* AlLaSrSe4 [P21/m, no. 11]: ML-r2SCAN+rVV10 mh 0.59 m_0
* Ra8In8O19 [Cm]: ML-r²SCAN mh 3.9 m_0